Surrogate-model predictions

When copper vanadium selenide (110) (P-43m) on top of neodymium gallate (001) (Pnma) is calculated with surrogate r2SCAN+rVV10, the work of separation W_sep is 1 J m⁻².

When P4/mmm FePt(001) on I4/mmm CaO2(001) is calculated with surrogate r2SCAN+rVV10 (remark: this method failed a lab check: work of separation), the work of separation W_sep is 4.94 J m⁻².

We ran surrogate r2SCAN+rVV10 on P6/mmm YCu5(0001) on Fd-3m Ti2C(100) and found that its work of separation W_sep is 2.89 J m⁻².

We ran surrogate r2SCAN+rVV10 on ruthenium(10-10) (P63/mmc) on top of bismuth(01-12) (R-3m) and found that its work of separation W_sep is 2.83 J m⁻².

We ran surrogate r2SCAN+rVV10 on palladium(100) (Fm-3m) on top of beryllium sulfide (100) (F-43m) (remark: this method failed a lab check: work of separation) and found that its work of separation W_sep is 1.83 J m⁻².

When NbIr3(100) (Pm-3m) on top of NbIr(110) (P4/mmm) is calculated with surrogate r2SCAN+rVV10, the work of separation W_sep is 7.26 J m⁻².

We ran surrogate r2SCAN+rVV10 on Cmcm CaSO4(100) on P63/mmc Sc2O2S(0001) and found that its work of separation W_sep is 0.7 J m⁻².

We ran surrogate r2SCAN+rVV10 on tantalum diantimonide (20-1) (C2/m) on top of lead(110) (Fm-3m) and found that its work of separation W_sep is 1.04 J m⁻².

We ran surrogate r2SCAN+rVV10 on niobium nitride (10-10) (P-6m2) on top of NbPd3(101) (I4/mmm) and found that its work of separation W_sep is 3.54 J m⁻².

When bismuth selenide (0001) (R-3m) on top of GST(0001) (P-3m1) is calculated with surrogate r2SCAN+rVV10, the work of separation W_sep is 0.33 J m⁻².

We ran surrogate r2SCAN+rVV10 on niobium tetratelluride (110) (P4/mcc) on top of thallium bromide (110) (Pm-3m) (remark: this method failed a lab check: work of separation) and found that its work of separation W_sep is 0.26 J m⁻².

We ran surrogate r2SCAN+rVV10 on Pm-3m Pd3Sn(111) on P-3m1 Ge2Sb2Te5(0001) (remark: this method failed a lab check: work of separation) and found that its work of separation W_sep is 1.01 J m⁻².

We ran surrogate r2SCAN+rVV10 on BST50(110) (I4mm) [perovskite (100)] on top of lithium bromide (100) (Fm-3m) and found that its work of separation W_sep is 0.95 J m⁻².

We ran surrogate r2SCAN+rVV10 on silver aluminum selenide (101) (I-42d) on top of CuRhO2(01-12) (R-3m) and found that its work of separation W_sep is 1.7 J m⁻².

When yttrium disilicide (101) (I41/amd) on top of BaMg2Sb2(10-11) (P-3m1) is calculated with surrogate r2SCAN+rVV10 (remark: this method failed a lab check: work of separation), the work of separation W_sep is 0.97 J m⁻².

When Pnma Ru2Si(010) on P63/mmc MgMoN2(0001) is calculated with surrogate r2SCAN+rVV10 (remark: this method failed a lab check: work of separation), the work of separation W_sep is 2.24 J m⁻².

We ran surrogate r2SCAN+rVV10 on AuZn(110) (Pm-3m) on top of tantalum hemicarbide (01-11) (P-3m1) and found that its work of separation W_sep is 2.79 J m⁻².

When Ti5Te4(100) (I4/m) on top of YAg(110) (Pm-3m) is calculated with surrogate r2SCAN+rVV10, the work of separation W_sep is 1.1 J m⁻².

We ran surrogate r2SCAN+rVV10 on gallium phosphide (111)A (F-43m) on top of boron nitride (0001) (P63/mmc) and found that its work of separation W_sep is 0.39 J m⁻².

We ran surrogate r2SCAN+rVV10 on SrSn(001) (Cmcm) on top of beryllium oxide (11-20) (P63mc) (remark: this method failed a lab check: work of separation) and found that its work of separation W_sep is 0.37 J m⁻².

We ran surrogate r2SCAN+rVV10 on HfW2(110) (Fd-3m) on top of ruthenium aluminide (110) (Pm-3m) and found that its work of separation W_sep is 4.93 J m⁻².

We ran surrogate r2SCAN+rVV10 on tantalum(V) nitride (110) (Cmcm) on top of bismuth dioxide (100) (C2/c) and found that its work of separation W_sep is 1.11 J m⁻².

When CsS(011) (Immm) on top of germanium dioxide (10-10) (P3121) is calculated with surrogate r2SCAN+rVV10, the work of separation W_sep is 0.77 J m⁻².

We ran surrogate r2SCAN+rVV10 on nickel(111) (Fm-3m) on top of Mg2NF(100) (I41/amd) (remark: this method failed a lab check: work of separation) and found that its work of separation W_sep is 1.5 J m⁻².

We ran surrogate r2SCAN+rVV10 on rhodium(100) (Fm-3m) on top of copper(111) (Fm-3m) and found that its work of separation W_sep is 4.1 J m⁻².

We ran surrogate r2SCAN+rVV10 on SrCaSi(100) (Pnma) on top of aluminum tantalate (010) (Pbcn) and found that its work of separation W_sep is 1.35 J m⁻².

We ran surrogate r2SCAN+rVV10 on platinum digermanide (110) (Pnnm) on top of vanadium(100) (Im-3m) and found that its work of separation W_sep is 3.58 J m⁻².

When Nb5Se4(100) (I4/m) on top of tantalum arsenide (001) (I41md) is calculated with surrogate r2SCAN+rVV10, the work of separation W_sep is 2.03 J m⁻².

When calcium(110) (Fm-3m) on top of YPt2(111) (Fd-3m) is calculated with surrogate r2SCAN+rVV10, the work of separation W_sep is 2.49 J m⁻².

We ran surrogate r2SCAN+rVV10 on magnesium telluride (11-20) (P63mc) on top of tin monoxide (001) (P4/nmm) and found that its work of separation W_sep is 0.22 J m⁻².

We ran surrogate r2SCAN+rVV10 on Pd3Sn(110) (Pm-3m) on top of InGaO3(11-20) (P63/mmc) (remark: this method failed a lab check: work of separation) and found that its work of separation W_sep is 1.67 J m⁻².

When La2BiO2(103) (I4/mmm) on top of scandium diboride (10-11) (P6/mmm) is calculated with surrogate r2SCAN+rVV10, the work of separation W_sep is 1.81 J m⁻².